# Predictions of a model fitted to DFT for materials that may not exist

[ML-r2SCAN+rVV10 with HSE06 band edges] Sn(101)–ML PbI2 interface (remark: this method failed a lab check): electron Schottky barrier = -0.1 eV
[ML-r2SCAN] BiAu6Ag5 (space group Immm, #71): unscreened plasma frequency = 5.5 eV
[ML-HSE06 + spin-orbit coupling] ZnO/In0.1875Al0.3125Ga0.5N grown on Cd0.25Zn0.75O(10−10) (remark: this method failed a lab check): CBO (In0.1875Al0.3125Ga0.5N relative to ZnO) = 0.2 eV
[ML-r2SCAN and HSE06] Sr6Li2GeRhO12 (space group P2, #3): high-frequency dielectric constant = 4.3
[ML-r2SCAN+rVV10] RbMgBrCl2 (space group P4/mmm): conduction-band effective mass = 0.3 m_0
[ML-r2SCAN+rVV10] Ca4LiKAs2O2(102) slab (space group P4/mmm, #123): surface formation energy = 0.9 J m-2
[ML-HSE06] RuAgPO5 (space group I4/mmm, #139), point defect V_{O}^0, O-rich: formation energy = 3.2 eV
[ML-r2SCAN+rVV10] (HfO2)0.596(Al2O3)0.17(SiO2)0.234 glass (remark: a learned potential made the glass): per-atom formation energy = -3.4 eV atom⁻¹
[ML-RPBE] Hf4Ag3B8Au(118) slab (space group I-4m2, #119): E_ads(N) from RPBE = -1.0 eV
[ML-HSE06] Sn5Be10Ba15Te12Se18 (space group P2, #3), point defect Ba_{i} (remark: further charges may be stable): donor level (+/0) above E_v = 1.4 eV
[ML-r2SCAN+rVV10] amorphous Ge27Sb18S39Se16 (remark: a learned potential made the glass): Young's modulus = 23 GPa
[ML-r2SCAN+rVV10 with HSE06 band edges] Hf(0001)–ML Sb2Te3 interface (remark: this method failed a lab check): electron Schottky barrier = -0.2 eV
[ML-r2SCAN and r2SCAN+rVV10] Cs6Ba2CaI12 (space group R-3): high-frequency dielectric constant = 3.0
[ML-r2SCAN] TaTi3 (space group Fm-3m, #225), point defect V_{Ta}^0, Ta-rich: formation energy = 2.3 eV
[ML-HSE06 + spin-orbit coupling] In0.3125Al0.6875As0.9375P0.0625/Hg0.5Zn0.5S grown on Ge(001) (remark: this method failed a lab check): CBO (Hg0.5Zn0.5S relative to In0.3125Al0.6875As0.9375P0.0625) = -1.0 eV
[ML-HSE06] In5RbTe8 (space group I-4m2, #119): predicted band-gap energy = 1.2 eV
[ML-HSE06 + spin-orbit coupling] Al0.125Ga0.875As/Zn0.8125Mg0.1875S0.375Se0.625 grown on Si0.09375Ge0.90625(001) (remark: this method failed a lab check): CBO (Zn0.8125Mg0.1875S0.375Se0.625 relative to Al0.125Ga0.875As) = 0.0 eV
[ML-r2SCAN] Pt3RuNb4(001) slab (space group I4/mmm, #139): WF = 4.6 eV
[ML-PBEsol] Rh2Sn2B (space group I4/mmm, #139): predicted band-gap energy = 0.0 eV
[an ML model of a dielectric-dependent hybrid + spin-orbit coupling] La0.5Bi0.5ScO3/YAl0.25In0.75O3 grown on Ba0.5Pb0.5Zr0.5Ge0.5O3(001) (remark: this method failed a lab check): CBO (YAl0.25In0.75O3 relative to La0.5Bi0.5ScO3) = 0.7 eV
[ML-r2SCAN] LiCaBO3 (lithium calcium borate) (space group P-6, #174), at T = 300 K: lattice thermal conductivity κ_l in the absence of isotopic disorder = 5 W/mK
[ML-r2SCAN+rVV10 with HSE06 band edges] cubic NaBr(100)/orthorhombic GeAsSe(001) heterojunction: VBO (NaBr relative to GeAsSe) = -0.8 eV
[ML-r2SCAN] amorphous Y90Zr10 oxynitride with 49% N (remark: a learned potential made the glass): static relative permittivity ε_r = 22
[ML-r2SCAN] V2WTiGe2 (space group P4mm, #99): formation energy = -0.4 eV atom⁻¹